# ML estimates for known or invented materials

ML-r2SCAN+U run on sodium iron oxide (NaFe3O5) [Cmcm] finished: F_vib including zero-point energy at 600 K = -51 meV per atom
ML-r²SCAN run on magnesium silicon nitride [I-42d] finished: F_vib including zero-point energy at 600 K = 31 meV per atom
ML-r²SCAN run on lithium indium diphosphate [P2_1] finished: F_vib including zero-point energy at 600 K = -3 meV per atom
ML-r²SCAN run on strontium zinc ruthenium oxide (Sr6ZnRu2O12) [C2/m] finished: F_vib including zero-point energy at 600 K = -84 meV per atom
ML-r²SCAN run on iron cobalt silicide (Fe2Co5Si) [R-3m] finished: F_vib including zero-point energy at 600 K = -94 meV per atom
ML-r2SCAN+U run on BaV(GeO3)2 [R-3] finished: F_vib including zero-point energy at 600 K = -46 meV per atom
ML-r2SCAN+U run on yttrium gallium aluminum oxide (Y2GaAlO6) [R3] finished: F_vib including zero-point energy at 600 K = -36 meV per atom
ML-r2SCAN+rVV10 run on magnesium scandium mercury telluride (MgSc4HgTe8) [Amm2] finished: F_vib including zero-point energy at 600 K = -211 meV per atom